Output of a DFT surrogate for known or invented materials (not calculations).

Task: estimate the ML-DFT-r2SCAN result for orthorhombic NaAgSnTeSe(210) in Pnma.
Answer: ionization energy 4.64 eV

Task: estimate the ML-DFT-r2SCAN result for Sr3La on amorphous SiO2 (remark: a learned potential made the glass).
Answer: unrelaxed work of separation 3.26 J/m²

Q: What does ML-DFT-r2SCAN give for the InP(001)–Mg2Er interface?
A: The interface energy is -1.23 J/m².

Task: estimate the ML-DFT-r2SCAN result for monoclinic Er2C2O7 in P2_1/c.
Answer: mean lattice thermal conductivity with one isotope of each element at 300 K by the Boltzmann equation in r2SCAN 2.71 W/(m K)

Task: estimate the ML-DFT-HSE06 result for hexagonal Bi3(TeO6)(YO3) in P6_3.
Answer: electronic permittivity 4.67

Q: What does ML-DFT-r2SCAN give for non-crystalline Nb0.93Y0.07Ox (remark: a learned potential made the glass)?
A: The static dielectric constant is 23.6.

Q: What does ML-r2SCAN+U give for tetragonal BaWF5(100) in P4_2/mnm (from the bulk band edges)?
A: The ionization energy is 5.23 eV.

Task: estimate the ML-DFT-HSE06 result for triclinic Mn4OF11 in P1.
Answer: electronic permittivity 3.15

Task: estimate the ML-DFT-r2SCAN result for Ra2Sr4Bi3B3O18 in P21.
Answer: hole mass 11.2 m_e

Q: What does ML-r2SCAN on a learned potential's paths give for C diffusion via vacancies in hexagonal Nb4BC2 in P-6m2 (path: the easiest)?
A: The migration barrier is 3.28 eV.

Task: estimate the ML-r2SCAN+rVV10 result for rhombohedral CaPb4Se5(10-14) in R-3m.
Answer: ionization energy 4.56 eV

Q: What does ML-DFT-r2SCAN give for YSc3V2Zn2Pd6 in P2/m?
A: The shear modulus is 40.9 GPa.

Q: What does ML-DFT-r2SCAN give for the AlGaSb2(001)–ScCu2Ga interface?
A: The interface energy is 0.28 J/m².

Q: What does ML-r2SCAN+rVV10 give for non-crystalline Se0.32Ge0.31Sb0.26As0.11 (remark: a learned potential made the glass)?
A: The density is 5.21 g/cm³.

Q: What does ML-HSE06 with spin–orbit coupling give for the Ga0.5In0.5As/AlSb interface (substrate: InP(001)) (remark: this method failed a lab check)?
A: The hole barrier from the first layer into the second is -0.43 eV.

Task: estimate the ML-r2SCAN+rVV10 with HSE06 band edges result for Cd(0001) on CaO(001) (rock salt structure).
Answer: electron barrier 2.73 eV